largely disordered AlY on an amorphous ZrO2 substrate | ML-r²SCAN (remark: a learned potential made the glass) | unrelaxed work of adhesion: 3.86 J m-2
Re3Y on an amorphous ZrO2 substrate | ML-r²SCAN (remark: a learned potential made the glass) | unrelaxed work of adhesion: 3.60 J m-2
crystalline Ta3AlN4 on an amorphous SiO2 substrate | ML-r²SCAN (remark: a learned potential made the glass) | unrelaxed work of adhesion: 1.19 J m-2
crystalline VN on amorphous Al2O3 with 7 O/nm² between them | ML-r²SCAN (remark: a learned potential made the glass) | unrelaxed work of adhesion: 2.91 J m-2
largely disordered BeHf on amorphous HfO2 | ML-r²SCAN (remark: a learned potential made the glass) | unrelaxed work of adhesion: 4.09 J m-2
Re3Bi on an amorphous HfSiO4 substrate, with 4.5 interfacial O atoms per nm² | ML-r²SCAN (remark: a learned potential made the glass) | unrelaxed work of adhesion: 0.96 J m-2
Pd3Co on an amorphous HfO2 substrate | ML-r²SCAN (remark: a learned potential made the glass) | unrelaxed work of adhesion: 1.38 J m-2
Pb3Mo on amorphous HfO2 | ML-r²SCAN (remark: a learned potential made the glass) | unrelaxed work of adhesion: 0.31 J m-2
Cd3Hf on an amorphous SiO2 substrate | ML-r²SCAN (remark: a learned potential made the glass) | unrelaxed work of adhesion: 0.29 J m-2
Pt3Ag on amorphous HfO2 | ML-r²SCAN (remark: a learned potential made the glass) | unrelaxed work of adhesion: 1.28 J m-2
crystalline TaC on amorphous Al2O3 with 7 O/nm² between them | ML-r²SCAN (remark: a learned potential made the glass) | unrelaxed work of adhesion: 1.79 J m-2
Sn3Zn on amorphous HfO2 | ML-r²SCAN (remark: a learned potential made the glass) | unrelaxed work of adhesion: 0.57 J m-2
Ru3Mo on amorphous ZrO2 with 7 O/nm² between them | ML-r²SCAN (remark: a learned potential made the glass) | unrelaxed work of adhesion: 2.42 J m-2
CrY on amorphous SiO2 | ML-r²SCAN (remark: a learned potential made the glass) | unrelaxed work of adhesion: 2.91 J m-2
Pt3Y on amorphous ZrO2 | ML-r²SCAN (remark: a learned potential made the glass) | unrelaxed work of adhesion: 2.55 J m-2
AuZr on amorphous SiO2 | ML-r²SCAN (remark: a learned potential made the glass) | unrelaxed work of adhesion: 1.39 J m-2
V3Zr on an amorphous ZrO2 substrate, with 7 interfacial O atoms per nm² | ML-r²SCAN (remark: a learned potential made the glass) | unrelaxed work of adhesion: 3.24 J m-2
RuW on an amorphous Al2O3 substrate | ML-r²SCAN (remark: a learned potential made the glass) | unrelaxed work of adhesion: 2.03 J m-2
largely disordered MoSr on an amorphous HfSiO4 substrate, with 2 interfacial O atoms per nm² | ML-r²SCAN (remark: a learned potential made the glass) | unrelaxed work of adhesion: 2.63 J m-2
Cd3Ir on an amorphous ZrO2 substrate | ML-r²SCAN (remark: a learned potential made the glass) | unrelaxed work of adhesion: 0.69 J m-2
VTi on amorphous HfO2 with 2 O/nm² between them | ML-r²SCAN (remark: a learned potential made the glass) | unrelaxed work of adhesion: 3.96 J m-2
largely disordered AgRe on an amorphous ZrO2 substrate, with 2 interfacial O atoms per nm² | ML-r²SCAN (remark: a learned potential made the glass) | unrelaxed work of adhesion: 1.89 J m-2
Au3Zr on amorphous SiO2 | ML-r²SCAN (remark: a learned potential made the glass) | unrelaxed work of adhesion: 0.48 J m-2
crystalline W3TaN4 on amorphous Al2O3 | ML-r²SCAN (remark: a learned potential made the glass) | unrelaxed work of adhesion: 1.14 J m-2
Pb3Zr on an amorphous Al2O3 substrate | ML-r²SCAN (remark: a learned potential made the glass) | unrelaxed work of adhesion: 0.43 J m-2
TiPt on amorphous SiO2 | ML-r²SCAN (remark: a learned potential made the glass) | unrelaxed work of adhesion: 1.96 J m-2
Zn3Mo on amorphous HfO2 with 4.5 O/nm² between them | ML-r²SCAN (remark: a learned potential made the glass) | unrelaxed work of adhesion: 2.63 J m-2
crystalline Nb3IrC4 on amorphous ZrO2 with 4.5 O/nm² between them | ML-r²SCAN (remark: a learned potential made the glass) | unrelaxed work of adhesion: 3.31 J m-2
Cr3V on an amorphous HfO2 substrate | ML-r²SCAN (remark: a learned potential made the glass) | unrelaxed work of adhesion: 3.20 J m-2
Zr3Pt on an amorphous HfSiO4 substrate | ML-r²SCAN (remark: a learned potential made the glass) | unrelaxed work of adhesion: 2.66 J m-2
Mo3V on amorphous HfSiO4 | ML-r²SCAN (remark: a learned potential made the glass) | unrelaxed work of adhesion: 1.81 J m-2
AuZn on an amorphous SiO2 substrate | ML-r²SCAN (remark: a learned potential made the glass) | unrelaxed work of adhesion: 0.17 J m-2